Machine-learning estimates, not calculations

formula, functional, remark, work of interfacial separation [J m⁻²]
cubic Li2Te(110) covered by hexagonal NiSb(10-10), estimated r²SCAN+rVV10, this method failed a lab check: work of separation, 0.41
P6/mmm SrAg5(11-21) on Pm-3n Nb3Ge(100), estimated r²SCAN+rVV10, -, 2.49